According to ML-r2SCAN, orthorhombic cadmium germanium arsenide (CdGeAs2) (space group Pna21, orthorhombic) has a cohesive energy Ec of 2.79 eV atom⁻¹.
According to ML-r2SCAN, La2ScTaHg12Ir6 (space group Fm-3m) has an absorption cross section per particle volume (C_abs/V) for a small sphere immersed in water, 400 to 700 nm of 13.0 μm²/μm³.
According to ML-r²SCAN+rVV10, cubic MgAl2O4(110) with an orthorhombic Sb2S3(101) overlayer has a minimum atom–atom distance between film and substrate of 2.06 Å.
At the ML-r2SCAN level, tetragonal ScCo4Al6 (space group I-42m, tetragonal) shows an ωp,min of 1.77 eV.
At the ML-r²SCAN+rVV10 shifted to the HSE06 gap level, monoclinic arsenic trisulfide (As2S3) (space group P21/c, monoclinic) shows an Abbe number Vd of 9.5.
According to ML-r2SCAN, orthorhombic Rh2PdSi3 (space group Pnma, orthorhombic) (remark: probably metallic, and in good metals electrons carry most of the heat) has a minimum lattice thermal conductivity of 1.25 W m-1 K-1.
According to ML-r2SCAN, orthorhombic Sc3Pt (space group Pnma, orthorhombic) has a Young's modulus (Y) of 67 GPa.
According to ML-r2SCAN, orthorhombic Hf4Co3Si7Ge2Au2 (space group Immm, orthorhombic) has an imaginary part of the dielectric constant due to interband transitions at 1 eV of 32.0.
At the ML-r2SCAN level, tetragonal NbPd3Ir2 (space group P4/mmm, tetragonal) shows a total solar absorptance of an opaque surface of 30.1 %.
At the ML-r2SCAN level, monoclinic Ca2InPt2Ga3 (space group Cm, monoclinic) shows a universal elastic anisotropy index of 1.20.
At the ML-r²SCAN shifted to the HSE06 gap level, monoclinic La2PH3 (space group C2/m, monoclinic) shows a theoretical maximum power conversion efficiency of a 0.5 μm thick solar cell from direct absorption of 22.0 %.
According to ML-r2SCAN, tetragonal VCo3Pt12 (space group P4/mmm, tetragonal) has a ΔEf with SOC of -0.22 eV atom⁻¹.
At the ML-r2SCAN level, tetragonal ScSiMgRh (space group P4mm, tetragonal) shows a C11 of 174 GPa.
At the ML-r2SCAN level, monoclinic Na2Nb4O11 (space group Cc, monoclinic) shows a F_vib including zero-point energy at 600 K of -54 meV/atom.
At the ML-r2SCAN level, CsRhF4 (space group P-1) shows an energy separation between the two highest valence bands of 0.004 eV.
At the ML-r²SCAN+rVV10 level, cubic Nb3Ir (space group Pm-3n, cubic) shows a cell volume per atom of 16.9 A^3/atom.